{"formula": "In (001)/ML MoTe2 contact", "xc": "ML-r2SCAN+rVV10 with HSE06 band edges", "remark": "this method failed a lab check", "electron Schottky barrier [eV]": 0.46}
{"formula": "Co6ZrGe4", "sg": "R-3m, rhombohedral", "case": "neutral missing Ge atom, at the Ge-rich extreme", "xc": "ML-r2SCAN meta-GGA", "formation energy E_f [eV]": 1.65}
{"formula": "Mg4HfN4", "sg": "P-1", "xc": "ML-r2SCAN meta-GGA", "isotropic average of the lattice thermal conductivity tensor at 300 K without isotopic disorder (phonon Boltzmann equation, r2SCAN meta-GGA) [W/(m·K)]": 7.9}
{"formula": "Pd (110)/ML BiOI contact", "xc": "ML-r2SCAN+rVV10", "W_ad (unrelaxed) [J m⁻²]": 1.08}
{"formula": "CoLuYLaO6", "sg": "P-1, triclinic", "xc": "ML-HSE06 hybrid DFT", "ε_∞": 4.72}
{"formula": "Nb6GaSn", "sg": "P2/m", "xc": "ML-r2SCAN meta-GGA", "bulk modulus K [GPa]": 171}
{"formula": "Li (111) grown on CuAlSe2 (103)", "xc": "ML-r2SCAN+rVV10", "remark": "this method failed a lab check", "work of separation (WoS) [J m⁻²]": 1.70}
{"formula": "amorphous 26.1Al2O3·50.7TiO2·23.1Nb2O5", "xc": "ML-r2SCAN+rVV10", "remark": "a learned potential made the glass", "density ρ [g/cm^3]": 3.98}
{"formula": "AlScTl2S6", "sg": "P21/c, monoclinic", "xc": "ML-r2SCAN meta-GGA", "effective hole mass [m_e]": 1.10}
{"formula": "C14H15Cl2GeN3", "sg": "P-1, triclinic", "xc": "ML-HSE06 hybrid DFT", "predicted E_gap [eV]": 3.04}
{"formula": "SnSrCu2Te4", "sg": "I-42m, tetragonal", "case": "Sb substitutional on Sn, in the growth regime where the defect forms most readily", "xc": "ML-r2SCAN with HSE06 band edges", "remark": "further charges may be stable", "midgap formation energy [eV]": 0.76}
{"formula": "amorphous 47.7Y2O3·39.3Bi2O3·13.1SiO2", "xc": "ML-r2SCAN with HSE06's shift", "remark": "a learned potential made the glass; this method failed a lab check", "predicted Tauc-plot optical bandgap [eV]": 3.52}
{"formula": "Sr2BaO18", "sg": "C2/c, monoclinic", "xc": "ML-HSE06 hybrid DFT", "ε_∞": 3.50}
{"formula": "In2BaO4", "sg": "Pbcm, orthorhombic", "xc": "ML-r2SCAN meta-GGA", "remark": "without LO-TO splitting", "highest optical phonon frequency at Γ [cm⁻¹]": 592}
{"formula": "LaAcP10", "sg": "P21/m, monoclinic", "xc": "ML-r2SCAN meta-GGA", "static dielectric constant ε_0": 15.0}
{"formula": "Sc3Ni3In", "sg": "Cmcm", "xc": "ML-r2SCAN meta-GGA", "bulk modulus K [GPa]": 107}
{"formula": "Td-MoTe2/ML SnSe2 contact", "xc": "ML-r2SCAN+rVV10 with HSE06 band edges", "remark": "this method failed a lab check", "electron Schottky barrier [eV]": 0.21}
{"formula": "Ta2Ca3O8", "sg": "I41/a, tetragonal", "xc": "ML-r2SCAN meta-GGA", "isotropic average of the lattice thermal conductivity tensor at 300 K without isotopic disorder (phonon Boltzmann equation, r2SCAN meta-GGA) [W/(m·K)]": 1.91}
{"formula": "Er3Si5/Ga2AsP (110) interface", "xc": "ML-r2SCAN meta-GGA", "interfacial energy σ [J m⁻²]": -0.07}
{"formula": "P42/nmc HfO2(100) on I4/mcm KInTe2(211)", "xc": "ML-r2SCAN+rVV10", "remark": "this method failed a lab check", "work of separation (WoS) [J m⁻²]": 0.72}
{"formula": "CdZn14Te15", "sg": "Pm, monoclinic", "xc": "ML-r2SCAN+rVV10", "predicted E_gap [eV]": 1.63}
{"formula": "Ni2SnS4", "sg": "Pmmn, orthorhombic", "xc": "ML-r2SCAN meta-GGA", "formation energy per atom [eV/atom]": -0.45}
{"formula": "Y2C3 (100) grown on hexagonal GaN (0001)A, fit 2", "xc": "ML-r2SCAN+rVV10", "remark": "this method failed a lab check", "work of separation (WoS) [J m⁻²]": 2.85}
{"formula": "Ti2O(VO4)2", "sg": "C2/m", "xc": "ML-r2SCAN meta-GGA", "remark": "without LO-TO splitting", "highest optical phonon frequency at Γ [cm⁻¹]": 1009}